Surrogate-model predictions

P6/mmm MgB2(10-11) grown on Fm-3m Au(110) | ML-estimated r2SCAN+rVV10 | work of separation 2.3 J/m²
P21/m NbSe3(001) grown on Pm-3m TiRu(110) | ML-estimated r2SCAN+rVV10 | work of separation 2.7 J/m²
Pt(001) in contact with TiSi(110) (FeB type) | ML-estimated r2SCAN+rVV10 (remark: this method has passed no lab check, and failed one on pairs that react) | work of separation 4.7 J/m²
Fm-3m LaS(100) grown on Fm-3m Rh(100) | ML-estimated r2SCAN+rVV10 | work of separation 2.9 J/m²
Fm-3m NdSb(100) grown on I41/amd Zr9S2(001) | ML-estimated r2SCAN+rVV10 | work of separation 1.9 J/m²
Pt(111) in contact with SrMoO4(112) (scheelite type) | ML-estimated r2SCAN+rVV10 (remark: this method failed a lab check: a work of adhesion's change between two substrates) | work of separation 0.8 J/m²
R-3c Ni3C(01-12) on P4/nmm InBi(102) | ML-estimated r2SCAN+rVV10 | work of separation 2.4 J/m²
Fd-3m LaNi2(110) grown on R-3m B(11-20) | ML-estimated r2SCAN+rVV10 (remark: this method failed a lab check: work of separation) | work of separation 4.2 J/m²
P42/mnm IrO2(101) grown on Im-3m Ta(111) | ML-estimated r2SCAN+rVV10 | work of separation 5.8 J/m²
Fm-3m Au(111) grown on Pm-3m TmIn3(110) | ML-estimated r2SCAN+rVV10 | work of separation 2.3 J/m²
Fm-3m TiN(100) grown on F-43m ZrCoBi(100) | ML-estimated r2SCAN+rVV10 (remark: this method failed a lab check: work of separation) | work of separation 2 J/m²
Fm-3m TaC(100) grown on Fd-3m PrMg2(100) | ML-estimated r2SCAN+rVV10 | work of separation 2.2 J/m²
P63/mmc ZrNi3(10-10) grown on Pnma Ni3B(001) | ML-estimated r2SCAN+rVV10 | work of separation 4.9 J/m²
I4/mmm Pa(101) grown on P-3m1 Rb2PtC2(10-10) | ML-estimated r2SCAN+rVV10 (remark: this method failed a lab check: work of separation) | work of separation 1 J/m²
P63/mmc CrSb(10-10) grown on P63/m Nb3Se4(10-10) | ML-estimated r2SCAN+rVV10 | work of separation 1 J/m²
R-3c Ni3C(01-12) grown on R-3m KErTe2(10-14) | ML-estimated r2SCAN+rVV10 (remark: this method failed a lab check: work of separation) | work of separation 1.9 J/m²
Fm-3m MgSe(100) on P4/nmm AcOCl(001) | ML-estimated r2SCAN+rVV10 | work of separation 0.3 J/m²
I4/mmm TaNi2(001) on Fm-3m LaBi(100) | ML-estimated r2SCAN+rVV10 | work of separation 2.2 J/m²
Pm-3n Nb3Sn(110) grown on Fd-3m ZrW2(110) | ML-estimated r2SCAN+rVV10 | work of separation 6.7 J/m²
Pnma Ni2Si(100) grown on I41/a CaWO4(112) | ML-estimated r2SCAN+rVV10 (remark: this method failed a lab check: work of separation) | work of separation 1.1 J/m²
Im-3m Li(100) on P-6m2 TaN(11-20) | ML-estimated r2SCAN+rVV10 | work of separation 2.4 J/m²
I4/mcm Mo2B(101) on Pm-3m HoTl(110) | ML-estimated r2SCAN+rVV10 | work of separation 3.3 J/m²
Pm-3m Fe4N(111) grown on P-3m1 ZrTe2(0001) | ML-estimated r2SCAN+rVV10 | work of separation 1.4 J/m²
I4/mmm WSi2(110) grown on Fm-3m Ir2P(100) | ML-estimated r2SCAN+rVV10 | work of separation 5.2 J/m²